These calculated values have been blurred a little, so none is exact

Q: What does approximate HSE06 give for F at an O site beside C on the O site in monoclinic ZrO2 (space group P21/c)?
A: The binding energy of the -1 complex is 0.52 eV.

Task: estimate the approximate HSE06 result for the nearest-neighbour pair of substitutional Ga on the Zn site and the Sn-on-In substitution in crystalline InGaZnO4, with Ga and Zn ordered in rows.
Answer: binding energy for all-neutral constituents -0.65 eV

Q: What does approximate HSE06 give for He on interstitial sites with charge 0 in Sc2O3 (bixbyite)?
A: The rate-limiting migration barrier (in all three dimensions) is 1.12 eV.

Task: estimate the approximate HSE06 result for O on the N sublattice as a nearest neighbour of the Cd-on-Ga substitution in wurtzite GaN (space group P63mc).
Answer: energy lowering upon pairing, Cd_Ga(-1) + O_N(+1) → Cd_Ga–O_N(0) 0.23 eV

Task: estimate the approximate HSE06 result for the nearest-neighbour pair of substitutional Ta on the Hf site and the H_i defect in HfO2 (space group Pca21).
Answer: thermodynamic charge transition level (-1/-2) from the valence band 4.71 eV

Q: What does approximate HSE06 give for a complex of O in place of one N atom and Zr replacing an Al atom in wurtzite AlN?
A: The binding energy for O_N(-1) + Zr_Al(0) → O_N–Zr_Al(-1) is 1.62 eV.

Q: What does approximate HSE06 give for Ni migration by the interstitial mechanism in BN (space group P63/mmc) (hexagonal, charge 0)?
A: The long-range migration barrier (within the (0 0 1) plane) is 0.05 eV.

Task: estimate the approximate HSE06 result for the Ag_Zn-N_O complex in wurtzite ZnO.
Answer: +3/+2 thermodynamic level (from VBM) 0.39 eV

Q: What does approximate HSE06 give for the H_i-O_i complex in β-Si3N4?
A: The pair binding energy for a Fermi level at the valence band's top is 0.29 eV.

Task: estimate the approximate r2SCAN result for Ta_i, q = 0 in AlAs (space group F-43m) (zinc-blende, unpaired electrons: 1) (remark: The search reached its limit of time before it had tried every likely hop, so a lower path is likelier than usual; If the spin changes on the way, to 3 unpaired electrons, the barrier in r2SCAN could be as low as 2.01 eV).
Answer: kinetic barrier to long-range diffusion (in all three dimensions) 1.97 eV

Task: estimate the approximate HSE06 result for C on O's site next to Fe on Ga's site in β-Ga2O3 (space group C2/m).
Answer: binding energy of the complex formed via C_O(-1) + Fe_Ga(-1) → C_O–Fe_Ga(-2) -0.24 eV

Task: estimate the approximate HSE06 result for migration of interstitial Cu in Y3Al5O12 (space group Ia-3d) (garnet, charge +2, unpaired electrons: 1).
Answer: migration barrier (along [1 -1 -1]) 0.67 eV

Q: What does approximate HSE06 give for the Si_Al-Zr_Al complex in α-Al2O3 (remark: some electrons of Si_Al–Zr_Al(-3) may be the host's own; some electrons of Si_Al(-2) may be the host's own)?
A: The fixed-charge binding energy for Si_Al(-2) + Zr_Al(-1) → Si_Al–Zr_Al(-3) is 1.89 eV.

Task: estimate the approximate HSE06 result for O substituting C and migrating via a C vacancy [+2] in SiC (space group P63mc) (4H).
Answer: long-range migration barrier (within the (0 0 1) plane) 3.9 eV

Task: estimate the approximate r2SCAN result for interstitial Cl in charge state -1 in ZrSiO4 (zircon-type) (remark: In r2SCAN a form with the displaced host atom further from the guest, or the host further rearranged, lies up to 0.5 eV below the lowest compact form).
Answer: migration energy (along [0 0 1]) 0.09 eV

Task: estimate the approximate r2SCAN result for silver migration by the vacancy mechanism in TiN (space group Fm-3m) (rock-salt, on Ti's site, paired with a vacancy of Ti).
Answer: migration enthalpy (in all three dimensions) 3.43 eV